Estimated by a model fitted to DFT

compound & case & functional & hopping barrier for long-range diffusion [eV] \\
\hline
ZnSe & mobile interstitial Re [+1], zinc-blende & estimated HSE06 & 1.2 \\